formula; space group; theory; remark; result
trigonal Sr(SCN)₂·4H₂O; P3₂21; ML-r2SCAN+rVV10; without LO-TO splitting; top zone-centre optical mode 3761 cm-1
amorphous SiLaTiON (27.9 at.% Si, 6.9 at.% La, 1.4 at.% Ti, 53.6 at.% O and 10.2 at.% N); -; ML-HSE; a learned potential made the glass; predicted band gap Eg including band-tail states 4.17 eV
monoclinic Mg₃Fe₂; C2/m; ML-r2SCAN, quasi-harmonic to first order; -; direction-averaged linear expansion coefficient αL(300 K) computed with the r2SCAN functional 16.2 10⁻⁶/K
tetragonal AuNb₂Li₆RbSe₉; P4̄2c; ML-r2SCAN and r2SCAN+rVV10; -; total (electronic + ionic) dielectric constant 6.44